Estimates for ideal, clean interfaces

TiN(100) (Fm-3m)/Sr4P2O(110) (I4/mmm) interface by surrogate r2SCAN+rVV10 (remark: this method failed a lab check: work of separation) → work of separation 0.5 J/m²
Nb(110) (Im-3m)/Sr(10-10) (P63/mmc) interface by surrogate r2SCAN+rVV10 → work of separation 1.7 J/m²
Ir(111) (Fm-3m)/Al5C3N(0001) (P63/mmc) interface by surrogate r2SCAN+rVV10 (remark: this method failed a lab check: work of separation) → work of separation 2.4 J/m²
BaMoO3(100) (Pm-3m)/SrSnO3(010) (Pnma) interface by surrogate r2SCAN+rVV10 (remark: this method failed a lab check: work of separation) → work of separation 3 J/m²
NiMnSb(111) (F-43m)/Pd(100) (Fm-3m) interface by surrogate r2SCAN+rVV10 → work of separation 4.2 J/m²
R-3m PtCoO2(01-12) on Pnnm RuAs2(010) by surrogate r2SCAN+rVV10 (remark: this method failed a lab check: work of separation) → work of separation 1.7 J/m²
film of Mg(0001) on WC-terminated W2C(110) by surrogate r2SCAN+rVV10 (remark: this method has passed no lab check, and failed one on pairs that react) → work of separation 2.8 J/m²
NbGe2(10-10) (P6222)/W5Si3(110) (I4/mcm) interface by surrogate r2SCAN+rVV10 → work of separation 3.5 J/m²
GaP(100) (F-43m)/Ba3GeO(010) (Pnma) interface by surrogate r2SCAN+rVV10 → work of separation 1.4 J/m²
R-3m RbDyO2(10-14) on Fm-3m RbI(100) by surrogate r2SCAN+rVV10 → work of separation 0.3 J/m²
LaSe(100) (Fm-3m)/TaN(10-11) (P-6m2) interface by surrogate r2SCAN+rVV10 → work of separation 1.9 J/m²
V6Si5(110) (Ibam)/Na3P(0001) (P63/mmc) interface by surrogate r2SCAN+rVV10 (remark: this method failed a lab check: work of separation) → work of separation 1.1 J/m²